Surrogate-model predictions (not simulated directly)

We ran ML-r²SCAN+rVV10 on a dilute Rh solute in Sb in R-3m and found that its heat of solution from its element is 0.23 eV.
When an isolated Y impurity in cubic aluminum in Fm3̄m is calculated with ML-r2SCAN, the heat of solution from its element is -0.67 eV.